Calculated results with some random noise added

approximate hybrid DFT (HSE06) predicts that Ga on Si's site next to interstitial Cu in alpha-quartz SiO2 [P3221] has a binding energy Eb (isolated defects minus complex) for EF at midgap of 1.42 eV.

approximate hybrid DFT (HSE06) gives Ag on Zn's site next to a vacancy of Zn in zinc-blende ZnS [F-43m] (remark: Ag_Zn–v_Zn can rearrange into a lower defect) a (2−/1−) thermodynamic transition level above the valence band edge of 2 eV.

approximate hybrid DFT (HSE06) predicts that a C substitutional on O paired with a Ca substitutional on Hf in monoclinic HfO₂ has a binding energy Eb (isolated defects minus complex) for C_O¹⁺ + Ca_Hf²⁻ ⇌ (C_O-Ca_Hf)¹⁻ of 0.96 eV.

approximate hybrid DFT (HSE06) predicts that a Zr monovacancy paired with a H interstitial defect in ordered Hf₀.₅Zr₀.₅O₂ [Pc] (ordered alloy) (remark: v_Zr can rearrange into a lower defect) has a binding energy Eb (isolated defects minus complex) for V_Zr⁴⁻ + Hᵢ¹⁺ ⇌ (V_Zr-Hᵢ)³⁻ of 1.9 eV.

approximate hybrid DFT (HSE06) predicts that C on O's site next to Hf on Al's site in alpha-Al2O3 [R-3c] has a (0/1+) thermodynamic transition level above the valence band edge of 2.79 eV.

approximate hybrid DFT (HSE06) predicts that an Al substitutional on Ga paired with an Al substitutional on Ga in ZnGaInO₄ [P2/m] (ordered alloy) has a binding energy Eb (isolated defects minus complex) for Al_Ga⁰ + Al_Ga⁰ ⇌ (Al_Ga-Al_Ga)⁰ of -0.23 eV.

approximate hybrid DFT (HSE06) predicts that a Nb substitutional on Zr paired with an Y substitutional on Zr in monoclinic ZrO₂ has a binding energy Eb (isolated defects minus complex) for neutral pair from neutral constituents of 3.79 eV.

approximate hybrid DFT (HSE06) predicts that a F substitutional on N paired with a Sn substitutional on Ga in wurtzite GaN has a binding energy Eb (isolated defects minus complex) for F_N⁰ + Sn_Ga¹⁺ ⇌ (F_N-Sn_Ga)¹⁺ of 1.41 eV.

approximate hybrid DFT (HSE06) predicts that a substitutional As impurity paired with a Si self-interstitial in Si-I has a binding energy Eb (isolated defects minus complex) for As_Si¹⁺ + Siᵢ⁰ ⇌ (As_Si-Siᵢ)¹⁺ of 0.71 eV.

approximate hybrid DFT (HSE06) gives a F substitutional on C paired with a vanadium substitutional on Si in 4H-SiC a binding energy Eb (isolated defects minus complex) for F_C⁰ + vanadium_Si¹⁻ ⇌ (F_C-vanadium_Si)¹⁻ of 1.57 eV.

approximate hybrid DFT (HSE06) gives a C substitutional on N paired with an Y substitutional on Al in w-AlN (remark: C_N–Y_Al(+4) may not be converged; C_N(+4) may not be converged) a binding energy Eb (isolated defects minus complex) for C_N⁴⁺ + Y_Al⁰ ⇌ (C_N-Y_Al)⁴⁺ of 1.91 eV.